| Formula | Symmetry | Theory | Longitudinal speed of sound [km s⁻¹] |
|---|---|---|---|
| rhombohedral Ga1 Ge1 Te1 | #166 | ML-r2SCAN+rVV10 | 3.4 |
| orthorhombic Ba3 In1 Mg2 | #65 | ML-r2SCAN | 3.0 |